Estimated by a model fitted to DFT

TaSb2(001) [C2/m] on top of Pd2Ge(11-21) [P-62m] by ML-predicted r2SCAN+rVV10 -> separation work 2.67 J m⁻²
ZnSe(111)A [F-43m] on top of Na2S(111) [Fm-3m] by ML-predicted r2SCAN+rVV10 -> separation work 0.55 J m⁻²
Al(111) [Fm-3m] on top of Ca3SnO(110) [Pm-3m] by ML-predicted r2SCAN+rVV10 (remark: this method failed a lab check: work of separation) -> separation work 1.07 J m⁻²
Cu3Al(001) [Pmmn] on top of LaRh(010) [Cmcm] by ML-predicted r2SCAN+rVV10 -> separation work 2.39 J m⁻²
MgI2(0001) [P-3m1] on top of SiO2(001) [I-42d] by ML-predicted r2SCAN+rVV10 -> separation work 0.19 J m⁻²
P42/mnm Ti2N(110) on Imma Ca3GeO(110) by ML-predicted r2SCAN+rVV10 (remark: this method failed a lab check: work of separation) -> separation work 1.53 J m⁻²
P-3m1 Mg3Nb6O11(0001) on P63/mmc Al5C3N(0001) by ML-predicted r2SCAN+rVV10 -> separation work 1.28 J m⁻²
NbRu(111) [P4/mmm] on top of ZrAl3(101) [I4/mmm] by ML-predicted r2SCAN+rVV10 -> separation work 4.41 J m⁻²
V2GaC(0001) [P63/mmc] on top of InSe(0001) [P63/mmc] by ML-predicted r2SCAN+rVV10 (remark: this method failed a lab check: work of separation) -> separation work 2.15 J m⁻²
LaPd3(100) [Pm-3m] on top of CaSe(100) [Fm-3m] by ML-predicted r2SCAN+rVV10 (remark: this method failed a lab check: work of separation) -> separation work 1.28 J m⁻²
CaAg(010) [Cmcm] on top of Al4CO4(010) [Cmc21] by ML-predicted r2SCAN+rVV10 (remark: this method failed a lab check: work of separation) -> separation work 0.93 J m⁻²
P-3m1 SnSe2(0001) on F-43m GaP(111)B by ML-predicted r2SCAN+rVV10 -> separation work 0.47 J m⁻²
V3Sb(110) [Pm-3n] on top of TaN(10-10) [P-62m] by ML-predicted r2SCAN+rVV10 -> separation work 5.61 J m⁻²
Y3Ge5(011) [Fdd2] on top of SrRuO3(010) [Pnma] by ML-predicted r2SCAN+rVV10 -> separation work 3.33 J m⁻²
Nb(110) on top of TiSi-terminated Ti5Si3(0001) by ML-predicted r2SCAN+rVV10 (remark: this method has passed no lab check, and failed one on pairs that react) -> ideal work of separation (W_sep) 3.99 J m⁻²
Fe3Si(110) [Fm-3m] on top of Ba3As2O8(0001) [R-3m] by ML-predicted r2SCAN+rVV10 (remark: this method failed a lab check: work of separation) -> separation work 0.31 J m⁻²
Rb2PtCl6(100) [Fm-3m] on top of Ba2ZnSb2(010) [Ibam] by ML-predicted r2SCAN+rVV10 -> separation work 0.54 J m⁻²
TmTl(110) [Pm-3m] on top of Mo2C(010) [Pbcn] by ML-predicted r2SCAN+rVV10 -> separation work 3.37 J m⁻²
BN(110) [F-43m] on top of Ge2ON2(010) [Cmc21] by ML-predicted r2SCAN+rVV10 -> separation work 1.29 J m⁻²
Hf3Ge2(100) [P4/mbm] on top of GaAs(100) [F-43m] by ML-predicted r2SCAN+rVV10 (remark: this method failed a lab check: work of separation) -> separation work 2.4 J m⁻²
Fm-3m VH2(111) on P-6m2 NbN(10-11) by ML-predicted r2SCAN+rVV10 -> separation work 3.25 J m⁻²
Ni(110) [Fm-3m] on top of SnSe(100) [Pnma] by ML-predicted r2SCAN+rVV10 (remark: this method failed a lab check: work of separation) -> separation work 2.07 J m⁻²
Ba2BiSbO6(10-11) [R-3] on top of ThSiO4(110) [I41/amd] by ML-predicted r2SCAN+rVV10 -> separation work 1.28 J m⁻²
P21/m ZrTe3(10-1) on P63/mmc PtSn(10-10) by ML-predicted r2SCAN+rVV10 -> separation work 0.88 J m⁻²